A fitted model's guesses for real and hypothetical materials:

formula	space group	theory	E_surf [J m-2]
C4Ca6Mn2O6(10-2) slab	No. 14	ML-r2SCAN+U+rVV10	1.0